Surrogate-model predictions

crystal  theory  remark  W_sep [J m⁻²]
Y₂C₃(100) (I-43d)/Sr₂Nb₅O₉(001) (P4/mmm) junction  ML-predicted r2SCAN+rVV10  -  1.87
Pd₃B(001) (Pnma)/ScRh₃(110) (Pm-3m) junction  ML-predicted r2SCAN+rVV10  -  3.71
InBi(001) (P4/nmm)/NiB(111) (Cmcm) junction  ML-predicted r2SCAN+rVV10  -  0.8
P-3m1 Sb2Te(0001) on R-3m Ba3P2O8(0001)  ML-predicted r2SCAN+rVV10  this method failed a lab check: work of separation  0.22
P63/mmc AgAlO2(10-10) on R-3m CuGaO2(01-12)  ML-predicted r2SCAN+rVV10  -  1.28
Nb₂Se₃(10-1) (P2₁/m)/Rb₂PtC₂(10-10) (P-3m1) junction  ML-predicted r2SCAN+rVV10  this method failed a lab check: work of separation  0.4
Ru₂B₃(10-10) (P6₃/mmc)/CdSnAs₂(100) (I-42d) junction  ML-predicted r2SCAN+rVV10  this method failed a lab check: work of separation  1.79
Ni(111) on Ta2C(0001) (anti-CdI2 structure)  ML-predicted r2SCAN+rVV10  this method has passed no lab check, and failed one on pairs that react  5.62
I41/amd Sn(110) on P6/mmm BaAg5(10-10)  ML-predicted r2SCAN+rVV10  -  1.49
NbIr₃(100) (Pm-3m)/TaC(100) (Fm-3m) junction  ML-predicted r2SCAN+rVV10  -  3.83
Ta₂B(211) (I4/mcm)/Mo₅Ge₃(110) (I4/mcm) junction  ML-predicted r2SCAN+rVV10  -  4.5
Fm-3m BaS(100) on Fm-3m NaI(100)  ML-predicted r2SCAN+rVV10  -  0.55